Properties predicted by machine learning for materials that may not exist

TiSc6Ga (210) (space group Pm-3) / ML-r2SCAN / WF 3.41 eV
NaYPt6Mg2Zn2 (0001) (space group P6/mmm) / ML-r2SCAN / WF 3.25 eV
AlTa4S8 (space group R3m), (01-12) surface / ML-r2SCAN / WF 4.90 eV
KAg5Se8 (101) (space group C2/m) / ML-r2SCAN / WF 4.91 eV